Estimates, from a fitted model

Each compound, then its ML-estimated highest phonon frequency [cm⁻¹]
Hf0.3Zr0.7SiO4 | 1023
KSeCAs | 1405
InP0.8Sb0.2 | 319
K9Ti2V3Se16 | 387
Rb2Ca2Zn9As8 | 245
Na4ZnP2 | 389
Nd3F2Se2NbO4 | 676
Li1.94F0.06PtBr4 | 333
Sr5Ge3F22 (P21212, orthorhombic) | 644
MnO4Pd | 699
Ga4B3 | 704
Hf6Na2PtN10 | 703
Hf0.994Zr0.006GeO4 (I41/amd) | 881
Ba3WS5Cl2 (Cmcm, orthorhombic) | 492
Na2Pd3S4 (Immm, orthorhombic) | 377
CsZnF3 | 415